Estimated by a model fitted to DFT

ZnTe in F-43m, interstitial sulfur diffusion, zinc-blende, charge +2 by ML-r2SCAN => migration energy 0.74 eV
ZnO in P63mc, Nb atom at an interstitial site [+1], wurtzite by surrogate r2SCAN => migration enthalpy 1.01 eV
ZrO2 in P21/c, interstitial chromium diffusion, monoclinic, charge +2 by estimated r2SCAN => migration energy 2.57 eV
CoSi2, Re_Si–V_Si complex, fluorite-type by ML-predicted r2SCAN => migration barrier 2.2 eV
zinc-blende AlAs, Zn atom at an interstitial site carrying total charge +2 by ML-HSE06 => long-range migration barrier 0.52 eV
BN, Cl_N–V_N pair, q = +3, zinc-blende by ML-predicted r2SCAN => migration enthalpy 7 eV
HfZrO4, interstitial Ca atoms [+2], ordered ferroelectric by ML-r2SCAN => energy barrier for diffusion (excluding formation) 2.11 eV
AlN in P63mc, B on interstitial sites carrying total charge +1, wurtzite by ML-predicted HSE06 => migration enthalpy 1.29 eV
HfO2 in P21/c, interstitial N atoms, q = -3, monoclinic by ML-estimated r2SCAN => migration barrier 2.34 eV
YOF in R-3m, La_Y-V_Y pair carrying total charge -3, rhombohedral by ML-estimated r2SCAN => rate-limiting migration barrier 3.16 eV
Ge, substitutional Mo on the Ge sublattice diffusing with a Ge vacancy [+1], diamond-cubic by surrogate r2SCAN => rate-limiting migration barrier 1.48 eV
zinc-blende BAs, Ta_i in the +4 charge state by surrogate r2SCAN => hopping barrier for long-range diffusion 2.44 eV
3C-SiC, interstitial Be with charge 0 by ML-estimated HSE06 => rate-limiting migration barrier 2.06 eV
In2O3, -3 state of Mo on In moving with a neighbouring V_In, bixbyite by ML-estimated r2SCAN => migration barrier 2.61 eV
CaF2 in Fm-3m, Si on interstitial sites in the +2 charge state, fluorite-type by estimated HSE06 => migration energy 1.49 eV
GaSb in F-43m, -2 state of interstitial C atoms, zinc-blende by ML-estimated r2SCAN => migration barrier 0.74 eV
Y3Al5O12 in Ia-3d, B_i carrying total charge +1, garnet by surrogate r2SCAN => hopping barrier for long-range diffusion 1.27 eV
Cu2O in Pn-3m, mobile interstitial Pt carrying total charge +2, cuprite by ML-estimated HSE06 => migration barrier 1.22 eV